Please note that all values here are machine-learned estimates of the indicated method's results, not actual calculations or measurements. Some random noise has been added.

Note that the ML-predicted HSE complex binding energy for neutral defects (energy released on pairing) for interstitial Al next to interstitial Au in zinc-blende SiGe (F-43m, an ordered alloy) is about 1.2 eV.
For the Nb–vacancy complex (NbSi–VSi) in zinc blende SiGe (ordered alloy structure), ML-predicted HSE gives the binding energy Eb (neutral pair from neutral constituents, energy cost of separating the pair) as about 2.88 eV.
The ML-predicted HSE number for the attachment energy (one extra neutral interstitial joining a neutral cluster, positive if bound) of the dopant-decorated vacancy Zn2V in diamond cubic Si (Fd-3m) after capturing one Pd atom in an interstitial position is 2.9 eV.
What does ML-predicted HSE give for the binding energy (positive if they attract) (between neutral defects) of a vacancy of Ge next to interstitial F in zinc-blende SiGe (F-43m, an ordered alloy)? about 2.3 eV.
In this work, the complex binding energy for neutral pair from neutral constituents (positive = bound) for the Cd$_{Si}$–Na$_{Ge}$ complex in zinc-blende SiGe (F$\bar{4}$3m, alloy with ordered site occupancy) at the ML-predicted HSE level is 1.47 eV.
Property: binding energy Eb (positive means attraction) for neutral defects; system: Li on Si's site next to interstitial S in zinc-blende SiGe (F-43m, an ordered alloy); ML-predicted HSE value: about 2.48 eV.
As for a defect pair of interstitial O and interstitial Au in silicon, the binding energy (neutral defects, isolated defects minus complex) with ML-predicted HSE comes out at 0.4 eV.
ML-predicted HSE binding energy (positive if they attract) (between neutral defects) for P on Si's site next to Re on Si's site in zinc-blende SiGe (F-43m, an ordered alloy): 1.6 eV.
